compound & symmetry & system & functional & lattice thermal conductivity without isotope scattering [W m-1 K-1] \\
\hline
K2WS4 & #62 & calculated at 300 K & ML-r2SCAN+rVV10 & 0.48 \\
Sn2GeO4 & #55 & calculated at 300 K & ML-r²SCAN & 4.7 \\